Surrogate-model predictions for possibly hypothetical materials.

LiAlIn3Ag3Te4Se4 [No. 24], absolute temperature 300 K / ML-DFT-r2SCAN / isochoric heat capacity 1.33 MJ/(m³ K)
Si2Bi3Te9Se18 [No. 31], absolute temperature 300 K / ML-r²SCAN+rVV10 / isochoric heat capacity 1.31 MJ/(m³ K)
Ba2RaCaTe4 [No. 10], absolute temperature 300 K / ML-r²SCAN+rVV10 / isochoric heat capacity 0.99 MJ/(m³ K)
YTa3Cu2Mo3S12 [No. 53], absolute temperature 300 K / ML-DFT-r2SCAN / isochoric heat capacity 2.00 MJ/(m³ K)